Estimates for ideal, clean interfaces

compound; method; remark; result
R-3m CaCN2(11-20)/R-3m RbSmO2(0001) interface; ML-predicted r2SCAN+rVV10; -; work of separation (WoS) 0.2 J m-2
Pnma Ca2Sn(001) on P2/c GdTaO4(001); ML-predicted r2SCAN+rVV10; -; work of separation (WoS) 1.03 J m-2
Pnma NiGe(001) on Fm-3m ZrO2(110); ML-predicted r2SCAN+rVV10; this method failed a lab check: work of separation; work of separation (WoS) 1.63 J m-2
Pm-3m LaPb3(110)/Fd-3m Fe3O4(110) interface; ML-predicted r2SCAN+rVV10; -; work of separation (WoS) 1.65 J m-2
Pnma SrY2O4(100)/Pna21 ZnCl2(110) interface; ML-predicted r2SCAN+rVV10; -; work of separation (WoS) 0.7 J m-2
P42/mnm ZnF2(100)/Pnma SnSe(100) interface; ML-predicted r2SCAN+rVV10; -; work of separation (WoS) 0.34 J m-2
Fm-3m Pd(110)/C2/m Pt3Si(10-1) interface; ML-predicted r2SCAN+rVV10; -; work of separation (WoS) 3.66 J m-2
Cmcm Hf3AlN(001)/P6/mmm TiB2(10-11) interface; ML-predicted r2SCAN+rVV10; -; work of separation (WoS) 3.69 J m-2
P21/m HfTe3(001)/Im-3m Nb(110) interface; ML-predicted r2SCAN+rVV10; -; work of separation (WoS) 1.86 J m-2
Fm-3m Pd(100)/I-4 ZnIn2Te4(100) interface; ML-predicted r2SCAN+rVV10; this method failed a lab check: work of separation; work of separation (WoS) 1.95 J m-2
Pm-3m YMg(100)/Im-3m Ir3Ge7(100) interface; ML-predicted r2SCAN+rVV10; -; work of separation (WoS) 3.26 J m-2
I4/m Zr5Te4(100) on Fd-3m ZrW2(110); ML-predicted r2SCAN+rVV10; -; work of separation (WoS) 2.13 J m-2
P4/mmm NbIr(110)/P63/mmc Ti2AlC(0001) interface; ML-predicted r2SCAN+rVV10; -; work of separation (WoS) 5.07 J m-2
Pnma TiSi(110)/F-43m BAs(110) interface; ML-predicted r2SCAN+rVV10; this method failed a lab check: work of separation; work of separation (WoS) 1.6 J m-2
P63/m Nb3S4(11-20)/P63/mmc InSe(0001) interface; ML-predicted r2SCAN+rVV10; this method failed a lab check: work of separation; work of separation (WoS) 0.23 J m-2
Fd-3m Si(111) on I4/mmm Bi2O2Te(101); ML-predicted r2SCAN+rVV10; -; work of separation (WoS) 1.69 J m-2
Pm-3m NiAl(111)/I4/m Ti5Se4(110) interface; ML-predicted r2SCAN+rVV10; -; work of separation (WoS) 1.83 J m-2
Pm-3m ScPt3(111) on Pm-3m NbIr3(110); ML-predicted r2SCAN+rVV10; -; work of separation (WoS) 4.35 J m-2
P-3m1 Ti2O(0001)/R-3c CaCO3(10-11) interface; ML-predicted r2SCAN+rVV10; this method failed a lab check: work of separation; work of separation (WoS) 1.1 J m-2
P6/mmm FeSn(0001)/I41/amd Sn(101) interface; ML-predicted r2SCAN+rVV10; -; work of separation (WoS) 2.16 J m-2
Pnma GeS(001) on P21/m ZrS3(001); ML-predicted r2SCAN+rVV10; -; work of separation (WoS) 0.25 J m-2
Cmcm NiB(110)/P63/mmc AuSn(0001) interface; ML-predicted r2SCAN+rVV10; -; work of separation (WoS) 2.63 J m-2
Fdd2 Y3Ge5(011)/I-42d CuGaS2(101) interface; ML-predicted r2SCAN+rVV10; this method failed a lab check: work of separation; work of separation (WoS) 1.25 J m-2
Bi(0001)/PbF2(111) (fluorite structure) interface; ML-predicted r2SCAN+rVV10; this method failed a lab check: a work of adhesion's change between two substrates; interfacial cleavage energy 0.29 J m-2